Estimates for ideal, clean interfaces

With ML-r2SCAN+rVV10, we obtain for hexagonal Li3P(0001) covered by cubic CdSe(111)A a work of separation of 1.2 J/m².

Calculations on cubic CuI(100) covered by tetragonal TaMoN(001) with ML-r2SCAN+rVV10 (remark: this method failed a lab check: work of separation) yield a work of separation of 0.8 J/m².

Calculations on Amm2 BaTiO3(100) on P21/c La2SiO5(10-1) with ML-r2SCAN+rVV10 yield a work of separation of 1.5 J/m².

With ML-r2SCAN+rVV10, we obtain for I41/amd WB(001) on Fm-3m ScN(100) (remark: this method failed a lab check: work of separation) a work of separation of 3.3 J/m².

With ML-r2SCAN+rVV10, we obtain for monoclinic Pd5B2(100) covered by tetragonal TiGa3(112) a work of separation of 3.3 J/m².

With ML-r2SCAN+rVV10, we obtain for orthorhombic YF3(111) covered by hexagonal Tm(0001) (remark: this method failed a lab check: work of separation) a work of separation of 1.4 J/m².

Calculations on Pm-3m Ti3AlC(100) on P-6m2 InSe(0001) with ML-r2SCAN+rVV10 (remark: this method failed a lab check: work of separation) yield a work of separation of 1.6 J/m².

With ML-r2SCAN+rVV10, we obtain for cubic Si(110) covered by tetragonal Ba4Sb2O(001) a work of separation of 1 J/m².

Calculations on C2/m NbTe2(20-1) on Pm-3n W(111) with ML-r2SCAN+rVV10 yield a work of separation of 2.5 J/m².

Calculations on Pm-3n Nb3Sn(111) on P-3m1 Li2CeP2(0001) with ML-r2SCAN+rVV10 (remark: this method failed a lab check: work of separation) yield a work of separation of 2.3 J/m².

Calculations on P4/mmm CuAu(110) on Cmcm TiSi2(001) with ML-r2SCAN+rVV10 yield a work of separation of 2.6 J/m².

With ML-r2SCAN+rVV10, we obtain for hexagonal WSe2(0001) covered by hexagonal LaCu2(10-11) (remark: this method failed a lab check: work of separation) a work of separation of 0.9 J/m².

With ML-r2SCAN+rVV10, we obtain for pyroxene-type BiGaO3(010) covered by hexagonal AlN(11-20) a work of separation of 1.4 J/m².

With ML-r2SCAN+rVV10, we obtain for Fm-3m HfC(100) on I-42d MgGeP2(110) (remark: this method failed a lab check: work of separation) a work of separation of 1.3 J/m².

With ML-r2SCAN+rVV10, we obtain for body-centered cubic Ta(110) covered by rhombohedral perovskite LaCuO3(10-14) a work of separation of 5.9 J/m².

With ML-r2SCAN+rVV10, we obtain for CsCl-type YAg(100) covered by α-Co2Si(001) a work of separation of 4 J/m².

With ML-r2SCAN+rVV10, we obtain for Au(111)/zinc blende-type BN(110) (remark: this method failed its lab check) a work of separation of 0.7 J/m².

Calculations on monoclinic Cu6Sn5(001) covered by tetragonal W2B(101) with ML-r2SCAN+rVV10 yield a work of separation of 3.6 J/m².

With ML-r2SCAN+rVV10, we obtain for NiAl(110) on BaF2(111) (fluorite structure) (remark: this method failed a lab check: a work of adhesion's change between two substrates) a work of separation of 0.7 J/m².

With ML-r2SCAN+rVV10, we obtain for tetragonal BaO2(110) covered by NaCl-type GdSb(100) (remark: this method failed a lab check: work of separation) a work of separation of 1.5 J/m².

Calculations on C2/c SnNb2O6(100) on I-42d AgAlTe2(101) with ML-r2SCAN+rVV10 yield a work of separation of 0.5 J/m².

Calculations on tetragonal Ti2N(111) covered by tetragonal Pt2Si(101) with ML-r2SCAN+rVV10 yield a work of separation of 3.8 J/m².

Calculations on orthorhombic CrSBr(001) covered by full-Heusler Co2FeAl(110) with ML-r2SCAN+rVV10 (remark: this method failed a lab check: work of separation) yield a work of separation of 0.3 J/m².

With ML-r2SCAN+rVV10, we obtain for cubic LuMg(100) covered by tetragonal FePt(001) a work of separation of 3.9 J/m².